## Ge1 Mg2 Te4 (I-42m)
ML-r²SCAN+rVV10 and r²SCAN results
largest shear piezoelectric modulus d: 9.8 pC/N

## Ge2 S1 Te1 (Cmc21)
ML-r²SCAN+rVV10 and r²SCAN results
largest shear piezoelectric modulus d: 122 pC/N

## Al1 H1 Si1 Sr1 (P3m1)
ML-DFT (r2SCAN) results
largest shear piezoelectric modulus d: 9.4 pC/N

## MnInGaF6 (P312)
ML-r²SCAN+U and HSE06 results
largest shear piezoelectric modulus d: 34 pC/N

## Ge1 S4 Sr3 (Pmm2)
ML-DFT (r2SCAN) results
largest shear piezoelectric modulus d: 29.4 pC/N

## BeCdGe2P4 (P4mm)
ML-DFT (r2SCAN) results
largest shear piezoelectric modulus d: 1.52 pC/N

## Rb4CdV5O15Cl (P4)
ML-DFT (r2SCAN) results
largest shear piezoelectric modulus d: 25.1 pC/N

## Mo1 Se16 W7 (P-6m2)
ML-DFT (r2SCAN) results
largest shear piezoelectric modulus d: 0.57 pC/N

## Na2 O7 S1 Se1 (Cm)
ML-r²SCAN and HSE06 results
largest shear piezoelectric modulus d: 20.6 pC/N

## In1 Ni2 Sb1 Zr2 (I-42m)
ML-DFT (r2SCAN) results
largest shear piezoelectric modulus d: 1.56 pC/N

## Cr1 H1 Se1 (P-6m2)
ML-DFT (r2SCAN) results
largest shear piezoelectric modulus d: 4.7 pC/N

## Cd2 Mg5 S4 Te5 Zn2 (C2)
ML-r²SCAN+rVV10 and r²SCAN results
largest shear piezoelectric modulus d: 7.1 pC/N

## Al2 Cr3 Li1 Se8 (R3m)
ML-r²SCAN and PBEsol+U results
largest shear piezoelectric modulus d: 2.93 pC/N

## AuYS2 (P3m1)
ML-DFT (r2SCAN) results
largest shear piezoelectric modulus d: 21.8 pC/N

## YLuO3 (P63cm)
ML-DFT (r2SCAN) results
largest shear piezoelectric modulus d: 0.83 pC/N

## Cu2 S1 Se3 Si1 Sn1 (Cm)
ML-DFT (r2SCAN) results
largest shear piezoelectric modulus d: 10.6 pC/N